# Estimates from a network trained on simulations for known or invented materials

Li4Fe5Ag3Se3O18 (Imma, orthorhombic), (001) facet by ML-DFT (r2SCAN) → surface formation energy 0.7 J m⁻²
Hf0.9B0.1O1.95/ML tungsten disulfide interface by ML-r²SCAN with hybrid band edges (remark: a learned potential made the glass; this method failed a lab check) → conduction band offset (barrier for electrons) 1.9 eV
HfPtAl (P-62m) by ML-PBEsol with spin–orbit coupling → room-temperature resistivity 74 μΩ-cm
β-W(110) deposited on antimony(0001) by ML-r²SCAN+rVV10 (remark: this method failed a lab check) → W_sep 2.8 J m⁻²
InP0.5625Sb0.4375/Zn0.6875Mg0.3125Te heterojunction, coherently strained to (001)-oriented InP by ML-HSE06 with spin–orbit coupling (remark: this method failed a lab check) → valence band offset ΔE_v (positive if lower in the second layer) 0.5 eV
amorphous Si0.8Ga0.2O1.63N0.18 on GaAs by ML-r²SCAN with hybrid band edges (remark: a learned potential made the glass; this method failed a lab check) → conduction band offset (barrier for electrons) 2.8 eV
ZnB2Se4 (P2_1/c, monoclinic) by ML-DFT (r2SCAN) → effective hole mass 1.0 m0
Na3Sr2RuO6 (C2/m) by ML-hybrid DFT (HSE06) → estimated E_gap 3.0 eV
HfGe (Cmcm, orthorhombic) by ML-r²SCAN+D4 → bulk elastic modulus 142 GPa
FeTa2F12 (P-1, triclinic), (010) facet by ML-r²SCAN+D4 → surface formation energy 0.2 J m⁻²
ZrSi on H-terminated diamond(001) by ML-DFT (r2SCAN) → interface energy per unit area 2.1 J m⁻²
Sc2InAl3O9 (P63cm), (11-20) surface by ML-DFT (r2SCAN) → E_vac − E_VBM 6.5 eV
ErSb6 (P4/nbm, tetragonal) by ML-DFT (r2SCAN) → room-temperature resistivity 69 μΩ-cm
Ni4W2Ba3C3 (C2/c, monoclinic) by ML-DFT (r2SCAN) → plasma energy ħω_p 2.0 eV
Al7Ga2Sb6P3 (P-1, triclinic) by ML-r²SCAN+rVV10 → average linear thermal expansion coefficient at 300 K 5 ×10⁻⁶ K⁻¹
a-Si22.7La6.7B6O64.5 by ML-r²SCAN+rVV10 (remark: a learned potential made the glass) → Young's modulus of elasticity 59 GPa
face-centered cubic metallic rhodium, dilute V solute by ML-DFT (r2SCAN) → solution enthalpy referenced to the pure solute element -1.7 eV
crystalline CuSc/alumina interface, with 2 interfacial O atoms per nm² by ML-DFT (r2SCAN) (remark: a learned potential made the glass; this method failed a lab check) → Φ_m,eff 3.4 eV
TiO2 (Pbca), interstitial Ge by an ML model of the study of a defect (r²SCAN, against HSE06's band edges, with one trapped carrier's self-interaction removed) (remark: further charges may be stable) → defect formation energy E_f (E_F at midgap, most favorable chemical potentials) -2.1 eV
cubic lanthanum(111) contact on monoclinic alumina(100) by ML-r²SCAN+rVV10 with HSE06 band edges (remark: this method failed a lab check) → φ_Bn 1.3 eV
CoIn2S4 (P4/nnc, tetragonal) by ML-hybrid DFT (HSE06) → ε_∞ 5.7
interface between zinc(0001) and lanthanum gallate (010) by ML-r²SCAN+rVV10 with HSE06 band edges → φ_Bn 2.3 eV
Au2O(TeO3)2 (Pba2, orthorhombic), hydrogen interstitial (H_i) by ML-hybrid DFT (HSE06) (remark: further charges may be stable) → (1−/0) thermodynamic transition level above the valence band edge 2.4 eV
interface between calcium(111) and zinc oxide (11−20) by ML-r²SCAN+rVV10 with HSE06 band edges → φ_Bn -0.3 eV